None of the values below was calculated or measured; each is a machine-learned estimate of what the named method would yield. Some random noise has been added.

Evaluating the minimum segregation energy (interface minus semiconductor interior, at the most favourable site) for the Co/Ge(110) heterointerface hosting a single Bi atom replacing Ge (remark: an idealized interface) with ML-predicted r2SCAN gives -1.4 eV.
As for substitutional Mg on the Si site at the interface that SiGe(001) forms with TiPdGe (remark: an idealized interface), the dopant segregation energy (positive if the dopant prefers the semiconductor interior to every interface site) with ML-predicted r2SCAN comes out at -1.26 eV.
For the interfacial segregation energy (energy at the preferred interface site, taking the semiconductor interior as zero) for one Sb atom in place of a host Si atom at the interface between NbH2 and Si(110) (remark: an idealized interface), the ML-predicted r2SCAN value is about -0.7 eV.
Note on B substituting for Si at the interface of WNi4 on Si(110) (remark: an idealized interface): interface segregation energy (referenced to the dopant inside the semiconductor, negative if the best interface site attracts it) with ML-predicted r2SCAN is -1.0 eV.
The ML-predicted r2SCAN functional places the dopant segregation energy for an extra F atom between lattice sites located at the Ge(001)/amorphous Ti0.8Zr0.2O2 boundary (remark: an idealized interface; a learned potential made the glass) at -0.7 eV.
The segregation energy (minimum dopant energy over interface sites minus its energy within the semiconductor) for an interface between LaZn (relaxed from COD 9008827) and SiGe(110) containing an interstitial Ta atom (remark: an idealized interface), according to ML-predicted r2SCAN, is -2.8 eV.
The table lists the ML-predicted r2SCAN interface segregation energy (lowest-energy interface site minus semiconductor bulk site) for an interstitial vanadium atom at the interface that SiGe(110) forms with Gd (hcp) (remark: an idealized interface) as -2.9 eV.
As for Li at an interstitial site at the interface of Si(110) with an overlayer of NbGe2 (remark: an idealized interface), the segregation energy (negative when the best interface site is more stable than a site inside the semiconductor) with ML-predicted r2SCAN comes out at -1.06 eV.
For the Hf_i defect sitting between the NbPtSi film and the Ge(001) surface (remark: an idealized interface), we find the ML-predicted r2SCAN interface segregation energy to be about -3.68 eV.
Evaluating the dopant segregation energy (positive if the dopant prefers the semiconductor interior to every interface site) for one P atom in place of a host Si atom at the junction of CaGe and Si(110) (remark: an idealized interface) with ML-predicted r2SCAN gives -1.5 eV.
For the C_Si substitutional defect at the interface of NiGa (CsCl type) on Si(111) (remark: an idealized interface), we find the ML-predicted r2SCAN interface segregation energy to be about -0.4 eV.
Density functional theory with ML-predicted r2SCAN puts the interface segregation energy for the Zr_i defect in the interfacial region of Ta2B/Si(110) (remark: an idealized interface) at about -1.92 eV.
ML-predicted r2SCAN puts the interface segregation energy (lowest-energy interface site minus semiconductor bulk site) for substitutional Se on the Ge site at an interface site in the Cr/Ge(001) stack (remark: an idealized interface) at about -2.9 eV.
